Predictions of a model fitted to DFT for real and hypothetical materials (not calculations)

According to ML-r²SCAN+rVV10, glassy SiC:H (23 at.% Si, 61 at.% C and 16 at.% H, ρ = 2.290 g/cm³) (remark: a learned potential made the glass; the potential biases the coordination) has an average number of nearest neighbors per atom of 4. At the ML-r²SCAN+rVV10 level, glassy GeSeS (atomic ratio Ge:Se:S = 17:42:41) (remark: a learned potential made the glass) shows an average number of nearest neighbors per atom of 2. According to ML-r2SCAN, non-crystalline FeZrB (atomic ratio Fe:Zr:B = 72:15:13) (remark: a learned potential made the glass) has an average number of nearest neighbors per atom of 12. At the ML-r2SCAN level, glassy MgLaTe (atomic ratio Mg:La:Te = 10:9:81) (remark: a learned potential made the glass) shows an average number of nearest neighbors per atom of 3. At the ML-r²SCAN+rVV10 level, glassy BC:H (31 at.% B, 26 at.% C and 43 at.% H, ρ = 2.002 g/cm³) (remark: a learned potential made the glass; the potential biases the coordination) shows an average number of nearest neighbors per atom of 4. At the ML-r²SCAN+rVV10 level, amorphous Ga15Ti10S75 (remark: a learned potential made the glass) shows an average number of nearest neighbors per atom of 3. At the ML-r²SCAN+rVV10 level, glassy BPTe (atomic ratio B:P:Te = 13:11:76) (remark: a learned potential made the glass) shows an average number of nearest neighbors per atom of 3. According to ML-r²SCAN+rVV10, glassy GeTe (atomic ratio Ge:Te = 18:82) (remark: a learned potential made the glass) has an average number of nearest neighbors per atom of 2. At the ML-r²SCAN+rVV10 level, indium-bismuth-arsenic glass (65 at.% In, 28 at.% Bi and 7 at.% As) (remark: a learned potential made the glass) shows an average number of nearest neighbors per atom of 6. According to ML-r²SCAN+rVV10, glassy AsTeSe (atomic ratio As:Te:Se = 2:10:88) (remark: a learned potential made the glass) has an average number of nearest neighbors per atom of 2. According to ML-r²SCAN+rVV10, glassy GeSbSe (atomic ratio Ge:Sb:Se = 29:46:25) (remark: a learned potential made the glass) has an average number of nearest neighbors per atom of 3. According to ML-r²SCAN+rVV10, glassy SiTeSe (atomic ratio Si:Te:Se = 31:12:57) (remark: a learned potential made the glass) has an average number of nearest neighbors per atom of 3. According to ML-r2SCAN, non-crystalline CoPtB (atomic ratio Co:Pt:B = 81:10:9) (remark: a learned potential made the glass) has an average number of nearest neighbors per atom of 12. At the ML-r2SCAN level, non-crystalline ZrTaP (atomic ratio Zr:Ta:P = 79:18:3) (remark: a learned potential made the glass) shows an average number of nearest neighbors per atom of 12. According to ML-r²SCAN+rVV10, amorphous Al83H17 at 2.281 g/cm³ (remark: a learned potential made the glass; the potential biases the coordination) has an average number of nearest neighbors per atom of 6. According to ML-r²SCAN+rVV10, glassy SiB20.75N3.25 (ρ = 2.456 g/cm³) (remark: a learned potential made the glass; the potential biases the coordination) has an average number of nearest neighbors per atom of 5. At the ML-r²SCAN+rVV10 level, glassy PdBC (atomic ratio Pd:B:C = 59:33:8, ρ = 2.961 g/cm³) (remark: a learned potential made the glass; the potential biases the coordination) shows an average number of nearest neighbors per atom of 7. According to ML-r²SCAN+rVV10, amorphous As4Ge96 (remark: a learned potential made the glass) has an average number of nearest neighbors per atom of 4. According to ML-r²SCAN+rVV10, amorphous Sb15W20Te49Se16 (remark: a learned potential made the glass) has an average number of nearest neighbors per atom of 4. At the ML-r²SCAN+rVV10 level, amorphous Si33Ga11Te56 (remark: a learned potential made the glass) shows an average number of nearest neighbors per atom of 3. According to ML-r2SCAN, non-crystalline ZrBP (atomic ratio Zr:B:P = 74:17:9) (remark: a learned potential made the glass) has an average number of nearest neighbors per atom of 12. According to ML-r²SCAN+rVV10, glassy GeSbTeSe (atomic ratio Ge:Sb:Te:Se = 43:5:29:23) (remark: a learned potential made the glass) has an average number of nearest neighbors per atom of 3. According to ML-r²SCAN+rVV10, glassy GeTeSe (atomic ratio Ge:Te:Se = 52:14:34) (remark: a learned potential made the glass) has an average number of nearest neighbors per atom of 3. According to ML-r²SCAN+rVV10, glassy InSiTe (atomic ratio In:Si:Te = 14:14:72) (remark: a learned potential made the glass) has an average number of nearest neighbors per atom of 3. At the ML-r2SCAN level, non-crystalline ZrSiB (atomic ratio Zr:Si:B = 83:7:10) (remark: a learned potential made the glass) shows an average number of nearest neighbors per atom of 12. According to ML-r²SCAN+rVV10, glassy SiTeS (atomic ratio Si:Te:S = 6:71:23) (remark: a learned potential made the glass) has an average number of nearest neighbors per atom of 2. According to ML-r²SCAN+rVV10, glassy SiC:H (75 at.% Si, 6 at.% C and 19 at.% H, ρ = 1.956 g/cm³) (remark: a learned potential made the glass; the potential biases the coordination) has an average number of nearest neighbors per atom of 4. At the ML-r2SCAN level, non-crystalline CoP (atomic ratio Co:P = 92:8) (remark: a learned potential made the glass) shows an average number of nearest neighbors per atom of 12. At the ML-r2SCAN level, amorphous Zr77Ti10Fe13 (remark: a learned potential made the glass) shows an average number of nearest neighbors per atom of 12. According to ML-r²SCAN+rVV10, glassy AsCTe (atomic ratio As:C:Te = 8:37:55) (remark: a learned potential made the glass) has an average number of nearest neighbors per atom of 3. At the ML-r²SCAN+rVV10 level, glassy SiAsSb (atomic ratio Si:As:Sb = 13:7:80) (remark: a learned potential made the glass) shows an average number of nearest neighbors per atom of 3. According to ML-r²SCAN+rVV10, amorphous B44C32N19H5 at 2.191 g/cm³ (remark: a learned potential made the glass; the potential biases the coordination) has an average number of nearest neighbors per atom of 3.